Machine-learning estimates, not calculations

estimated r2SCAN+rVV10 predicts that P-31c Ti3O(0001) on I4/mmm ZrH2(101) has a W_sep of 3.15 J m⁻². estimated r2SCAN+rVV10 gives a film of cubic Nb3Sn(110) on face-centered cubic Ag(110) a W_sep of 2.93 J m⁻². estimated r2SCAN+rVV10 predicts that a film of hexagonal PdTe(0001) on CrSi2-type TaGe2(10-11) has a W_sep of 2.36 J m⁻². estimated r2SCAN+rVV10 gives a film of orthorhombic LaLuO3(111) on cubic InAs(110) a W_sep of 0.59 J m⁻². estimated r2SCAN+rVV10 predicts that a film of cubic ScPd3(100) on cubic LaSe(100) has a W_sep of 2.39 J m⁻². estimated r2SCAN+rVV10 gives a film of cubic HfC(100) on cubic ScPt3(100) a W_sep of 2.85 J m⁻². estimated r2SCAN+rVV10 predicts that a film of hexagonal TiSe(10-10) on L12 TmIn3(110) has a W_sep of 1.36 J m⁻². estimated r2SCAN+rVV10 gives a film of cubic ScSb(100) on cubic PrB6(111) a W_sep of 1.02 J m⁻².